Learned estimates of DFT results:

Calculations on monolayer SnS on As(0001) with ML-r²SCAN+rVV10 yield an ideal work of separation (unrelaxed) of 0.34 J/m2. With ML-r²SCAN+rVV10, we obtain for PtTe₂ monolayer contacted by CuZn (110) an ideal work of separation (unrelaxed) of 0.96 J/m2. With ML-r²SCAN+rVV10, we obtain for monolayer SnSe2 on Al(111) an ideal work of separation (unrelaxed) of 4.88 J/m2. With ML-r²SCAN+rVV10, we obtain for monolayer SnO on Al(100) an ideal work of separation (unrelaxed) of 0.51 J/m2. With ML-r²SCAN+rVV10, we obtain for InSe monolayer contacted by Rh (110) an ideal work of separation (unrelaxed) of 1.97 J/m2. With ML-r²SCAN+rVV10, we obtain for SnSe monolayer contacted by Pt (111) an ideal work of separation (unrelaxed) of 1.91 J/m2. With ML-r²SCAN+rVV10, we obtain for GeSe monolayer contacted by Ir (111) an ideal work of separation (unrelaxed) of 2.07 J/m2. With ML-r²SCAN+rVV10, we obtain for monolayer WS2 on Ag(100) an ideal work of separation (unrelaxed) of 0.68 J/m2. Calculations on WSSe monolayer (Se side down) contacted by Co (10-10) with ML-r²SCAN+rVV10 yield an ideal work of separation (unrelaxed) of 0.93 J/m2. With ML-r²SCAN+rVV10, we obtain for WS₂ monolayer contacted by ZrSiTe an ideal work of separation (unrelaxed) of 0.28 J/m2. Calculations on monolayer BiOCl on TaN(110) with ML-r²SCAN+rVV10 yield an ideal work of separation (unrelaxed) of 2.50 J/m2. With ML-r²SCAN+rVV10, we obtain for monolayer MoSi2N4 on NbS2 an ideal work of separation (unrelaxed) of 0.32 J/m2.